Surrogate-model predictions

- tetragonal MoO₂ (100)/KO (111): surrogate r2SCAN+rVV10 (remark: this method failed a lab check: work of separation) work per unit area to separate the interface into two free surfaces 0.7 J/m2
- SiGe (110)/CaZrO₃ (001): surrogate r2SCAN+rVV10 work per unit area to separate the interface into two free surfaces 1.8 J/m2
- ZrSiSe (001)/ZnSe (100): surrogate r2SCAN+rVV10 (remark: this method failed a lab check: work of separation) work per unit area to separate the interface into two free surfaces 0.3 J/m2
- Nb₂Se (001)/YNi₂ (110): surrogate r2SCAN+rVV10 work per unit area to separate the interface into two free surfaces 2.5 J/m2